Properties predicted by machine learning.

ML-r²SCAN run on amorphous aluminum lanthanum titanium oxide (La/(Al+La+Ti) = 0.3, Ti/(Al+La+Ti) = 0.18) (remark: a learned potential made the glass) finished: static dielectric constant ε0 = 16.0
ML-r²SCAN run on a-GeMgBON (26.8 at.% Ge, 11.3 at.% Mg, 3.8 at.% B, 33.1 at.% O and 25 at.% N) (remark: a learned potential made the glass) finished: static dielectric constant ε0 = 10.0
ML-r²SCAN run on amorphous hafnium titanium silicon oxide (Hf0.69Ti0.22Si0.09O2) (remark: a learned potential made the glass) finished: static dielectric constant ε0 = 18.8
ML-r²SCAN run on amorphous Si76La14B10 oxide (remark: a learned potential made the glass) finished: static dielectric constant ε0 = 5.95
ML-r²SCAN run on a-Ga–Ge–Se (11 at.% Ga, 10 at.% Ge and 79 at.% Se) (remark: a learned potential made the glass) finished: static dielectric constant ε0 = 9.7
ML-r²SCAN run on a-ZrAlSiON (26.2 at.% Zr, 11.3 at.% Al, 2.8 at.% Si, 29.3 at.% O and 30.5 at.% N) (remark: a learned potential made the glass) finished: static dielectric constant ε0 = 22.5
ML-r²SCAN run on amorphous yttrium silicon oxide (Si/(Y+Si) = 0.27) (remark: a learned potential made the glass) finished: static dielectric constant ε0 = 14.6
ML-r²SCAN run on amorphous Sb62Ge5S33 (remark: a learned potential made the glass) finished: static dielectric constant ε0 = 33.2
ML-r²SCAN run on a-Al–Zr–H (76 at.% Al, 11 at.% Zr and 13 at.% H, 2.281 g/cm3) (remark: a learned potential made the glass) finished: static dielectric constant ε0 = 16.1
ML-r²SCAN run on amorphous hafnium silicon lanthanum oxide (Si/(Hf+Si+La) = 0.24, La/(Hf+Si+La) = 0.15) (remark: a learned potential made the glass) finished: static dielectric constant ε0 = 15.4
ML-r²SCAN run on a-ZrAlZnON (18.9 at.% Zr, 14 at.% Al, 8.2 at.% Zn, 43 at.% O and 15.9 at.% N) (remark: a learned potential made the glass) finished: static dielectric constant ε0 = 18.6
ML-r²SCAN run on amorphous Ga48Ge7Se29Te16 (remark: a learned potential made the glass) finished: static dielectric constant ε0 = 15.3